Machine-learning estimates for real and hypothetical materials (not first-principles results)

Calculations on ClNdO7Pb6 [C2/m] with ML-HSE06 (remark: 4f levels left out) yield a predicted bandgap of 2.80 eV.
With ML-HSE06, we obtain for Ba2O4Zr [Pbam] a predicted bandgap of 4.40 eV.
With ML-HSE06, we obtain for Al2As4BeSn [I-42m] a predicted bandgap of 1.53 eV.
With ML-HSE06, we obtain for Ba(OH)Cl·2H2O [P4/nmm] a predicted bandgap of 6.73 eV.